Compound	Symmetry	Case	Method	Remark	Transition level above valence band (0/-1) [eV]
CdZn3Sb2N6	P21	Zn vacancy	ML-DD-RSH-CAM	further charges may be stable	1.13
BeLi2SiO4	I-4, #82	Si-on-Be antisite defect (Si_Be)	ML-r²SCAN with HSE06 band edges	further charges may be stable	7.24
AlGaF6	R-3, #148	substitutional Fe on the Al site (Fe_Al)	ML-r²SCAN with HSE06 band edges	further charges may be stable	6.83
PtLa2BaO5	P4/mbm, #127	substitutional N on the O site (N_O)	ML-r²SCAN with HSE06 band edges	further charges may be stable	1.47